# Neural-network predictions for possibly hypothetical materials

ML-DFT-r2SCAN run on Bi₃TePd₅ (P-42₁c) finished: shear modulus = 20.2 GPa
ML-r²SCAN+rVV10 run on LaLuO₃(100) covered by VN(100), fit 3 (remark: this method failed a lab check) finished: work per unit area to separate the interface into two free surfaces = 1.36 J/m^2
an ML model of a learned potential run on amorphous Ge36S56Te8 finished: density = 3.12 g/cm3
an ML model of a dielectric-dependent hybrid + spin-orbit coupling run on β-Al0.75Ga1.25O3/β-Al1.25In0.25Ga0.5O3 on β-Al1.5In0.5O3(010) (remark: this method failed a lab check) finished: CBO (β-Al₁.₂₅In₀.₂₅Ga₀.₅O₃ − β-Al₀.₇₅Ga₁.₂₅O₃) = -0.05 eV